According to ML-r2SCAN+rVV10 shifted to the HSE06 gap, C8H12CaN2O8 (P21/c) has a direct absorption at 589 nm of 0.0 per μm. According to ML-r²SCAN, La3Mg12Zn6In4Ir (R-3m, #166) has a permittivity at 633 nm (ε2) of 25.5.